Estimates for ideal, clean interfaces

{"formula": "hexagonal Ho(10-10)/tetragonal Sr2ZnN2(001)", "xc": "ML-predicted r²SCAN+rVV10", "remark": "this method failed a lab check: work of separation", "work of separation [J m⁻²]": 1.7}
{"formula": "body-centered cubic Nb(100)/FeB-type TiB(101)", "xc": "ML-predicted r²SCAN+rVV10", "work of separation [J m⁻²]": 4.6}
{"formula": "B2 ThTe(111)/half-Heusler YPtSb(100)", "xc": "ML-predicted r²SCAN+rVV10", "remark": "this method failed a lab check: work of separation", "work of separation [J m⁻²]": 2.1}
{"formula": "Pnma NiGe(011) on P-62m Pt2Ge(10-10)", "xc": "ML-predicted r²SCAN+rVV10", "work of separation [J m⁻²]": 2.6}
{"formula": "Pmn21 Cu3AsS4(010) on R-3m KSmS2(0001)", "xc": "ML-predicted r²SCAN+rVV10", "work of separation [J m⁻²]": 0.3}
{"formula": "Pm-3m ThTe(110) on Fd-3m PrPt2(100)", "xc": "ML-predicted r²SCAN+rVV10", "work of separation [J m⁻²]": 2.7}
{"formula": "orthorhombic BaZnOS(110)/cubic CdTe(110)", "xc": "ML-predicted r²SCAN+rVV10", "work of separation [J m⁻²]": 0.9}
{"formula": "tetragonal TiSb2(110)/tetragonal Bi2O2Se(112)", "xc": "ML-predicted r²SCAN+rVV10", "remark": "this method failed a lab check: work of separation", "work of separation [J m⁻²]": 0.9}
{"formula": "I4/mmm MoSi2(001) on P6/mmm LaCu2(10-10)", "xc": "ML-predicted r²SCAN+rVV10", "work of separation [J m⁻²]": 3.2}
{"formula": "cubic TaC(100)/tetragonal BaNb4O6(001)", "xc": "ML-predicted r²SCAN+rVV10", "work of separation [J m⁻²]": 1.2}
{"formula": "trigonal Sb2Te(0001)/ε-GaSe(0001)", "xc": "ML-predicted r²SCAN+rVV10", "remark": "this method failed a lab check: work of separation", "work of separation [J m⁻²]": 0.2}
{"formula": "tetragonal BaTe3(100)/trigonal SrMg2As2(0001)", "xc": "ML-predicted r²SCAN+rVV10", "work of separation [J m⁻²]": 0.6}
{"formula": "tetragonal CuMnAs(001)/tetragonal ZnGa2S4(100)", "xc": "ML-predicted r²SCAN+rVV10", "remark": "this method failed a lab check: work of separation", "work of separation [J m⁻²]": 1.4}
{"formula": "tetragonal Nb3Si(100)/cubic ScS(100)", "xc": "ML-predicted r²SCAN+rVV10", "work of separation [J m⁻²]": 2.1}
{"formula": "Pnma IrSi(011) on P21212 Pd7Se4(010)", "xc": "ML-predicted r²SCAN+rVV10", "work of separation [J m⁻²]": 2.6}
{"formula": "L12-ordered CuAu3(100)/β-Co(110)", "xc": "ML-predicted r²SCAN+rVV10", "work of separation [J m⁻²]": 3.6}
{"formula": "cubic Mo3Si(100)/cubic LaSn3(111)", "xc": "ML-predicted r²SCAN+rVV10", "work of separation [J m⁻²]": 2.7}
{"formula": "cubic LaRh2(111)/orthorhombic ScGe2(010)", "xc": "ML-predicted r²SCAN+rVV10", "work of separation [J m⁻²]": 3.2}
{"formula": "cubic ZrN(100)/tetragonal AlInAs2(100) [zincblende (110)]", "xc": "ML-predicted r²SCAN+rVV10", "remark": "this method failed a lab check: work of separation", "work of separation [J m⁻²]": 1.2}
{"formula": "hexagonal Hf2S(0001)/rhombohedral Sb(0001)", "xc": "ML-predicted r²SCAN+rVV10", "work of separation [J m⁻²]": 1.8}
{"formula": "P4/nmm ZrSiS(001) on P4/nmm PbClF(001)", "xc": "ML-predicted r²SCAN+rVV10", "remark": "this method failed a lab check: work of separation", "work of separation [J m⁻²]": 0.3}
{"formula": "hexagonal ZrNi3(10-10)/monoclinic Ga2S3(010)", "xc": "ML-predicted r²SCAN+rVV10", "remark": "this method failed a lab check: work of separation", "work of separation [J m⁻²]": 2}
{"formula": "cubic MgAl2O4(100)/tetragonal LaOCl(001)", "xc": "ML-predicted r²SCAN+rVV10", "work of separation [J m⁻²]": 1.3}
{"formula": "Fm-3m Cu(111) on Fm-3m ScB12(100)", "xc": "ML-predicted r²SCAN+rVV10", "work of separation [J m⁻²]": 2.9}
{"formula": "orthorhombic Ir2Si(001)/monoclinic Pd5B2(100)", "xc": "ML-predicted r²SCAN+rVV10", "work of separation [J m⁻²]": 3.2}
{"formula": "face-centered cubic Au(110)/413 MAX phase AlTi4N3(0001)", "xc": "ML-predicted r²SCAN+rVV10", "work of separation [J m⁻²]": 4.2}
{"formula": "Fm-3m Ag(110) on Pm-3m LaPd3(100)", "xc": "ML-predicted r²SCAN+rVV10", "work of separation [J m⁻²]": 2.3}
{"formula": "hexagonal close-packed Os(0001)/orthorhombic Fe3Al2Si4(001)", "xc": "ML-predicted r²SCAN+rVV10", "work of separation [J m⁻²]": 4.4}
{"formula": "trigonal Li2CeP2(0001)/half-Heusler LiAlGe(110)", "xc": "ML-predicted r²SCAN+rVV10", "work of separation [J m⁻²]": 0.6}
{"formula": "cubic CdS(110)/trigonal BaZnO2(01-12)", "xc": "ML-predicted r²SCAN+rVV10", "work of separation [J m⁻²]": 1.2}
{"formula": "hexagonal Ru(0001)/cubic GaP(110)", "xc": "ML-predicted r²SCAN+rVV10", "remark": "this method failed a lab check: work of separation", "work of separation [J m⁻²]": 3}
{"formula": "cubic Ir(100)/B2 TmTl(110)", "xc": "ML-predicted r²SCAN+rVV10", "work of separation [J m⁻²]": 4.4}